- KNdS2(10-14)/RuSb2(101): ML-r²SCAN+rVV10 with HSE06 band edges (remark: 4f levels left out) valence band step from the substrate to the film -1.77 eV
- SrO2(001)/MgO(100): ML-r²SCAN+rVV10 with HSE06 band edges valence band step from the substrate to the film 0.35 eV
- HfS2(0001)/hexagonal GaN(11-20): ML-r²SCAN+rVV10 with HSE06 band edges valence band step from the substrate to the film -0.52 eV
- Ba4Sb2O(001)/SnO2(100): ML-r²SCAN+rVV10 with HSE06 band edges valence band step from the substrate to the film 3.48 eV
- Bi2O2Se(103)/TcP3(100): ML-r²SCAN+rVV10 with HSE06 band edges valence band step from the substrate to the film -0.69 eV
- SrF2(111)/PtGeSe(010): ML-r²SCAN+rVV10 with HSE06 band edges valence band step from the substrate to the film -3.93 eV
- SnF4(001)/Si(100), coincidence cell 3: ML-r²SCAN+rVV10 with HSE06 band edges valence band step from the substrate to the film -5.03 eV
- ThOTe(001)/cubic InSe(100): ML-r²SCAN+rVV10 with HSE06 band edges valence band step from the substrate to the film -0.35 eV
- Y2MoO6(100)/MgF2(100): ML-r²SCAN+rVV10 with HSE06 band edges valence band step from the substrate to the film 3.72 eV
- rhombohedral LaAlO3(11-20)/Au2O3(010), coincidence cell 2: ML-r²SCAN+rVV10 with HSE06 band edges valence band step from the substrate to the film -0.44 eV
- VFeSb(110)/CuAlSe2(110): ML-r²SCAN+rVV10 with HSE06 band edges valence band step from the substrate to the film 0.74 eV
- IrF3(01-12)/ferroelectric orthorhombic HfO2(100): ML-r²SCAN+rVV10 with HSE06 band edges valence band step from the substrate to the film 2.05 eV
- F-43m GaSb(110) on P63/mmc WSe2(0001), fit 2: ML-r²SCAN+rVV10 with HSE06 band edges valence band step from the substrate to the film 0.48 eV
- Pnma Cs2S(101) on P-3m1 HfS2(0001): ML-r²SCAN+rVV10 with HSE06 band edges valence band step from the substrate to the film 1.18 eV
- hexagonal MoS2(0001)/cubic CdS(110): ML-r²SCAN+rVV10 with HSE06 band edges valence band step from the substrate to the film 0.82 eV
- ZnGeP2(101)/GaAs(110): ML-r²SCAN+rVV10 with HSE06 band edges valence band step from the substrate to the film -0.16 eV
- Sr3GeO(010)/SrSe(100): ML-r²SCAN+rVV10 with HSE06 band edges valence band step from the substrate to the film 2.79 eV
- Na2PtO2(001)/KBr(100), coincidence cell 2: ML-r²SCAN+rVV10 with HSE06 band edges valence band step from the substrate to the film 2.79 eV
- F-43m ZnSe(111)A on Pca21 CoAsS(120): ML-r²SCAN+rVV10 with HSE06 band edges valence band step from the substrate to the film -0.08 eV
- tetragonal BaTiO3(110)/hexagonal Si3N4(11-20): ML-r²SCAN+rVV10 with HSE06 band edges valence band step from the substrate to the film -1.46 eV
- InN(11-20)/Li2O(111), coincidence cell 2: ML-r²SCAN+rVV10 with HSE06 band edges valence band step from the substrate to the film 1.04 eV
- KLaO2(10-14)/SrTiO3(100): ML-r²SCAN+rVV10 with HSE06 band edges valence band step from the substrate to the film -0.35 eV
- CaCN2(01-12)/CuAlS2(101), coincidence cell 3: ML-r²SCAN+rVV10 with HSE06 band edges valence band step from the substrate to the film -1.21 eV
- P42/mnm ZnSb2O6(100) on Pnnm CaCl2(100): ML-r²SCAN+rVV10 with HSE06 band edges valence band step from the substrate to the film -0.59 eV
- Ag2BaS2(0001)/4H SiC(0001)A: ML-r²SCAN+rVV10 with HSE06 band edges valence band step from the substrate to the film -0.40 eV
- Rb2S(111)/zinc-blende MgO(110): ML-r²SCAN+rVV10 with HSE06 band edges valence band step from the substrate to the film 2.08 eV
- cubic HfO2(110)/La2TiO5(001), coincidence cell 2: ML-r²SCAN+rVV10 with HSE06 band edges valence band step from the substrate to the film 0.54 eV
- R-3m AgScO2(0001) on Fd-3m Ge(111), fit 2: ML-r²SCAN+rVV10 with HSE06 band edges valence band step from the substrate to the film -1.26 eV
- P63/mmc SrAgP(10-10) on R-3 MnTiO3(10-14): ML-r²SCAN+rVV10 with HSE06 band edges valence band step from the substrate to the film 2.59 eV
- F-43m SiC(110) on I-42d CuInTe2(110): ML-r²SCAN+rVV10 with HSE06 band edges valence band step from the substrate to the film -1.16 eV
- Fm-3m SnTe(100) on P212121 GeF2(100): ML-r²SCAN+rVV10 with HSE06 band edges valence band step from the substrate to the film 3.09 eV
- Fm-3m NaCl(100) on P42/mnm TiO2(101), fit 3: ML-r²SCAN+rVV10 with HSE06 band edges valence band step from the substrate to the film -0.82 eV